C7H4N2O2Se (P-1, No. 2); ML-r2SCAN+rVV10; mean electron effective mass: 4.5 m_e
(10-10)-oriented Y3ScTa3InCo4 surface (P-62m, No. 189); ML-DFT (r2SCAN); work function: 3.35 eV